Machine-learning estimates, not calculations

## 4H-SiC, tungsten–scandium complex (W_Si–Sc_C)
ML-hybrid DFT (HSE06) results
remark: shallow levels aren't counted
E_c − ε(0/−1): 0.52 eV

## α-quartz SiO2 (P3221), Sn on Si's site next to interstitial C
estimated hybrid DFT (HSE06) results
remark: shallow levels aren't counted
donor ionization energy (+1/0): 4.67 eV